Surrogate-model predictions

TiO(201) with a Re(0001) overlayer by ML-r2SCAN+rVV10 -> work of separation 3.25 J/m²
Zr(0001) bonded to MoC(101̄0) by ML-r2SCAN+rVV10 (remark: this method has passed no lab check, and failed one on pairs that react) -> work of separation 5.68 J/m²
ZnAl₂S₄(111) with a LiPd(0001) overlayer by ML-r2SCAN+rVV10 (remark: this method failed a lab check: work of separation) -> work of separation 1.97 J/m²
FeB(110) with a MnBi(101̄0) overlayer by ML-r2SCAN+rVV10 -> work of separation 2.42 J/m²
ZnTiO₃(0001) with a HfB₁₂(111) overlayer by ML-r2SCAN+rVV10 (remark: this method failed a lab check: work of separation) -> work of separation 1.41 J/m²
LuVO₄(100) with a Nb₂GaC(101̄0) overlayer by ML-r2SCAN+rVV10 (remark: this method failed a lab check: work of separation) -> work of separation 0.85 J/m²
triclinic HfZrO₄(001) [baddeleyite (001)] with a Ca₃BN₃(110) overlayer by ML-r2SCAN+rVV10 -> work of separation 1.42 J/m²
Cu₃Ge(001) with an YH₂(111) overlayer by ML-r2SCAN+rVV10 -> work of separation 1.84 J/m²